Machine-learning estimates, not calculations

wurtzite AlN (P63mc), substitutional S on the N site in the first coordination shell of one Cd atom in place of a host Al atom by ML-estimated HSE06 → binding energy, neutral complex from neutral partners 5.15 eV
monoclinic ZrO2, W at a site normally held by Zr in the first coordination shell of substitutional Li on the Zr site by ML-HSE06 → reaction energy gain for Li_Zr(0) + W_Zr(+2) → Li_Zr–W_Zr(+2) 0.4 eV
rutile TiO2, complex of tantalum at a titanium site and a copper interstitial by ML-HSE06 → binding energy (positive if they attract) (Ta_Ti(+1) + Cu_i(+2) → Ta_Ti–Cu_i(+3)) -0.04 eV
hafnon, HfSiO4, La on Hf's site next to Zr on Hf's site by estimated HSE06 → stabilization energy of the pair in La_Hf(-1) + Zr_Hf(-1) → La_Hf–Zr_Hf(-2) -0.26 eV
zinc-blende GaAs (F-43m), N_As-Ni_Ga pair by surrogate HSE06 → binding energy, neutral complex from neutral partners -0.02 eV
zinc-blende SiGe, C_Ge-V_Si complex, an ordered alloy by ML-HSE06 → pair binding energy (C_Ge(0) + v_Si(+1) → C_Ge–v_Si(+1)) 0.19 eV
monoclinic HfO2, nearest-neighbour pair of Si on the Hf sublattice and an extra Cr atom between lattice sites by ML-estimated HSE06 → E_B (neutral) 1.42 eV
InGaZnO4 (P2/m), first-neighbour pair formed by substitutional Hf on the Zn site and interstitial Na, an ordered alloy by ML-HSE06 → binding energy (positive if they attract) (between neutral defects) -0.6 eV
4H-SiC (P63mc), first-neighbour pair formed by the Mn_i defect and As occupying one Si site by ML-HSE06 → binding energy (positive if they attract) (As_Si(+1) + Mn_i(+1) → As_Si–Mn_i(+2)) -0.39 eV
wurtzite GaN (P63mc), complex of Sb on the Ga site and a Li interstitial by ML-estimated HSE06 → energy lowering upon pairing, Sb_Ga(+2) + Li_i(+1) → Sb_Ga–Li_i(+3) -0.96 eV
diamond, H atom at an interstitial site beside Zn in place of one C atom by ML-HSE06 → binding energy of the pair in charge state -1 3.47 eV
Hf0.5Zr0.5O2 in hafnia's polar orthorhombic form, with Hf and Zr in alternate (001) planes, Fe_Zr-H_i complex by surrogate HSE06 → Fermi-level-dependent binding energy at the conduction band's bottom -0.03 eV